Machine-learning estimates for possibly hypothetical materials (not first-principles results):

[ML-r2SCAN] PdNiSc₂Sb₂ in Pm, No. 6, (100) slab: work function = 3.7 eV
[ML-r²SCAN with HSE06 band edges] AlN(10-10) contacted by Ru₂P (remark: this method failed a lab check): electron barrier = 2.5 eV
[ML-r²SCAN+rVV10] a-ZnGeSiTe (atomic ratio Zn:Ge:Si:Te = 5:16:7:72) (remark: a learned potential made the glass): Young's modulus = 20 GPa
[ML-r2SCAN] LuBeAsTe in P3m1: mean electron mass = 0.4 m_e
[ML-r2SCAN] Ga₂Ag₂MgSr in P-3m1, No. 164: plasma frequency = 5.5 eV
[ML-HSE06 + spin-orbit coupling] AlₓGa₁₋ₓAs (x = 0.25)/AlₓGa₁₋ₓSb (x = 0.5) interface (substrate: InP(001)) (remark: this method failed a lab check): hole barrier from the first layer into the second = -0.6 eV
[ML-r2SCAN] largely disordered PtZr/a-Al₂O₃ gate stack, with 4.5 interfacial O atoms per nm² (remark: a learned potential made the glass): unrelaxed work of separation = 3.4 J/m²
[ML-HSE06] CrNbF6 in P21: electronic permittivity = 2.5
[ML-r2SCAN] amorphous SiO₂–HfO₂ dielectric stack incorporating a layer of Mo–Li–O with cation fractions of 50% Mo and 50% Li (remark: a learned potential made the glass; this method failed a lab check; the HfO2 is largely crystalline): threshold shift = -0.75 V
[ML-r2SCAN] crystalline V3Ti on amorphous HfO2 with 4.5 O/nm² between them (remark: a learned potential made the glass): unrelaxed work of separation = 3.6 J/m²
[ML-r²SCAN+rVV10 with HSE06 band edges] monolayer ZrS2 on Ga(010) (remark: this method failed a lab check): electron barrier = 0.4 eV
[ML-HSE06] Ag₃Br₂Cl in F-43m, No. 216: electronic permittivity = 3.5
[ML-HSE06] Ba₂Fr₂O₃ in R-3m, No. 166: estimated band gap = 2.3 eV
[ML-r²SCAN+rVV10] C₁₀H₁₄GeN₆O₄ in P-1, No. 2: estimated band gap = 3.1 eV
[ML-rev-vdW-DF2] Al₂O in P4/m, No. 83: energy of formation = -1.6 eV/atom
[ML-r²SCAN+rVV10] a-W₂₀.₁Nb₅.₇O₇₄.₃ (remark: a learned potential made the glass): formation energy = -2.3 eV/atom
[ML-r²SCAN with HSE06 band edges] KZn2(BO3)Cl2 in R32, Mn on Zn's site, in the growth that favours it most (remark: further charges may be stable): formation energy with Fermi level in mid gap = 0.4 eV
[ML-r²SCAN+rVV10] Fd-3m ScNi₂(110) deposited on P-3m1 CaMg₂N₂(0001) (remark: this method failed a lab check): work of separation = 2.0 J/m²
[an ML model of a dielectric-dependent hybrid + spin-orbit coupling] LaₓBi₁₋ₓAlO₃ (x = 0.5)/NaSbO₃ interface (substrate: CaZrO₃(001)) (remark: this method failed a lab check): hole barrier from the first layer into the second = 0.7 eV
[ML-r2SCAN] AgNi₂Co₁₆Zr₅ in Amm2, No. 38, (110) slab: work function = 4.1 eV
[an ML model of a dielectric-dependent hybrid + spin-orbit coupling] BaₓCa₁₋ₓTiO₃ (x = 0.5)/BiAlO₃ interface (substrate: K₀.₅Na₀.₅TaO₃(001)) (remark: this method failed a lab check): electron barrier from the first layer into the second = -0.1 eV
[ML-r2SCAN] RhCoCr₄Li₂Se₁₀ in F-43m, No. 216: bulk modulus = 65 GPa
[ML-r2SCAN] Mn₈Hf₃Si in P3m1, No. 156: estimated band gap = 0.0 eV
[ML-r²SCAN+U] MoUCd₂O₆ in P2₁/c, No. 14: mean electron mass = 3 m_e
[ML-r²SCAN+rVV10] Im-3m W(100) deposited on Fd-3m Ge(100) (remark: this method failed a lab check): work of separation = 4.1 J/m²
[ML-HSE06] TeMoPdO₅ in Cc, No. 9: estimated band gap = 2.1 eV
[ML-r²SCAN+rVV10] Pt₃Sn(111)/single-layer Bi₂Te₃ junction: unrelaxed work of separation = 1.1 J/m²
[ML-r2SCAN] TaWRbO₆ in Ima2, No. 46, (301) slab: ionization energy = 6.3 eV
[ML-r²SCAN+rVV10] C₁₂H₃₂Er₂O₂₂ in P-1, No. 2, (010) slab (remark: 4f levels left out): ionization energy = 6.3 eV
[ML-HSE06] Al₉La₃Ca₄O₂₄ in P2/m, No. 10: estimated band gap = 4.0 eV
[an ML model of a dielectric-dependent hybrid + spin-orbit coupling] La₀.₅Y₀.₅Al₀.₂₅Sc₀.₇₅O₃/AgSbO₃ interface (substrate: KTaO₃(001)) (remark: this method failed a lab check): electron barrier from the first layer into the second = -4.0 eV
[ML-r²SCAN with HSE06 band edges] Si(111) contacted by CuGa₂, with Ga segregation (remark: this method failed a lab check): electron barrier = 0.7 eV